Q: What does ML-r2SCAN with hybrid band edges give for amorphous Hf0.9Si0.1O2 on 4H-SiC (remark: a learned potential made the glass; this method failed a lab check)?
A: The CBO (insulator minus the semiconductor) is 1.08 eV.

Q: What does ML-r2SCAN+rVV10 give for R-3m Ti5Al2C3(0001) on Fm-3m Be2C(111) (remark: this method failed a lab check)?
A: The W_sep is 2.45 J/m2.

Q: What does ML-HSE06 give for samarium oxysulfide (10-10) (P-3m1, no. 164) (from the bulk band edges) (remark: 4f levels left out)?
A: The ionisation energy is 6.56 eV.

Q: What does ML-r2SCAN give for trirutile cobalt tantalate (remark: without LO-TO splitting)?
A: The maximum zone-center phonon frequency (no LO-TO splitting) is 878 cm⁻¹.

Task: estimate the ML-r2SCAN result for Al3Be2S2Sb3 (P21/c, no. 14).
Answer: ΔH_f -0.50 eV/atom

Q: What does ML-r2SCAN+rVV10 give for a-Ge41Ga22S21Te16 (remark: a learned potential made the glass)?
A: The elastic modulus (E) is 54 GPa.

Q: What does ML-r2SCAN+U give for AlBi2O6Tl (R3, no. 146) (remark: without LO-TO splitting)?
A: The maximum zone-center phonon frequency (no LO-TO splitting) is 646 cm⁻¹.

Q: What does ML-HSE06 give for the (102) surface of LiAlO2 (I-42d) (from the bulk band edges)?
A: The ionisation energy is 8.17 eV.

Q: What does ML-r2SCAN, quasi-harmonic to first order give for Eu3Ni13B2 (P6/mmm)?
A: The average linear CTE at 300 K (r2SCAN) is 11.0 10⁻⁶/K.

Task: estimate the ML-r2SCAN result for CsHg2 (Imma, no. 74).
Answer: plasma energy 3.06 eV

Task: estimate the ML-r2SCAN+rVV10 with HSE06 band edges result for P4/nmm HfSiS(001) on Pm-3m CsPbF3(100) (remark: this method failed a lab check).
Answer: electron Schottky barrier 2.01 eV

Q: What does ML-r2SCAN give for Pd3V5 (R-3m, no. 166)?
A: The estimated VBM–CBM gap is 0.00 eV.

Task: estimate the ML-r2SCAN+D4 result for titanium disulfide (0001) (P-3m1, no. 164).
Answer: ionisation energy 6.08 eV

Task: estimate the ML-r2SCAN+rVV10 result for nickel germanide (101) (Pnma, no. 62).
Answer: workfunction 4.94 eV

Q: What does ML-r2SCAN give for Cs2HfO6Te (110) (P21/c, no. 14)?
A: The ionisation energy is 4.33 eV.

Q: What does ML-r2SCAN with HSE06 band edges give for the Va_Si defect in Hg3Mg7O36Si14 (P-1, no. 2) (in the growth limit that most favours this defect) (remark: further charges may be stable)?
A: The defect formation energy with E_F halfway between the VBM and CBM is 4.47 eV.

Task: estimate the ML model of the study of a defect (r2SCAN+rVV10, against HSE06's band edges) result for the Se_P defect in phosphorus pentoxide (I-43m, no. 217) (remark: further charges may be stable).
Answer: mid-gap defect formation energy in the most favourable chemical-potential limit 2.05 eV

Q: What does ML-r2SCAN+rVV10 give for Nd2O2Te (P-3m1, no. 164)?
A: The m_h* is 0.65 mₑ.

Task: estimate the ML model of a learned potential result for a-Si0.62Sc0.32Y0.06O1.63N0.12.
Answer: ρ_mass 2.91 g cm⁻³

Q: What does ML-r2SCAN+rVV10 give for YH2 (111) [Fm-3m] grown on PrPo (100) [Fm-3m], lattice match 2 (remark: this method failed a lab check)?
A: The W_sep is 0.82 J/m2.

Task: estimate the ML-r2SCAN+rVV10 result for Br6CsGa2Rb (P21, no. 4).
Answer: m_h* 4.9 mₑ

Q: What does an ML model of a dielectric-dependent hybrid + SOC give for the NaSbO3/KTa0.75Nb0.25O3 heterojunction, (001) orientation, at the in-plane lattice constant of LSAT (remark: this method failed a lab check)?
A: The valence band lineup (first layer measured from the second layer) is -0.69 eV.

Task: estimate the ML-r2SCAN result for Cd2ClPSZn (33-1) (Cc, no. 9).
Answer: E_surf 0.39 J/m2

Task: estimate the ML-r2SCAN result for C in W at 800 K.
Answer: grain boundary segregation free energy -2.80 eV

Q: What does ML-r2SCAN give for Ga5InMg7Pt2Sc3 (Amm2, no. 38)?
A: The plasma energy is 3.59 eV.

Q: What does ML-r2SCAN with HSE06 band edges give for the H_O defect in Bi3O7Sb (P-1, no. 2) (remark: further charges may be stable)?
A: The (0/+) level relative to the valence band maximum is 2.77 eV.

Q: What does ML-r2SCAN+rVV10 give for CaGeK2Se4 (P21, no. 4)?
A: The CBM effective mass is 0.80 mₑ.

Q: What does ML-r2SCAN give for AuPd2Pt3 (P4/mmm, no. 123)?
A: The plasma energy is 6.13 eV.

Task: estimate the ML-HSE06 result for Mg3ScS4 (Cmmm).
Answer: estimated VBM–CBM gap 0.00 eV

Task: estimate the ML-HSE06 result for BFSe (P3m1, no. 156).
Answer: high-frequency dielectric constant ε_∞ 4.23

Task: estimate the ML-r2SCANh result for GaNb3N6 (Cm) (remark: without LO-TO splitting).
Answer: maximum zone-center phonon frequency (no LO-TO splitting) 887 cm⁻¹

Q: What does ML-r2SCAN+rVV10 give for Al2Cl8Mg3 (C2/m, no. 12)?
A: The ΔH_f is -1.77 eV/atom.